Mn-Al-Sn compound MnAl2Sn [Pm, #6] / ML-DFT (r2SCAN) / cohesive energy with spin-orbit coupling: 3.36 eV/atom
HgZnO2 [Pmn21] / ML-DFT (r2SCAN) / cohesive energy with spin-orbit coupling: 2.82 eV/atom
YHf2Rh3 [P4/mmm] / ML-DFT (r2SCAN) / cohesive energy with spin-orbit coupling: 6.23 eV/atom
Al9CrNb7Ni2W [Cm, #8] / ML-DFT (r2SCAN) / cohesive energy with spin-orbit coupling: 5.23 eV/atom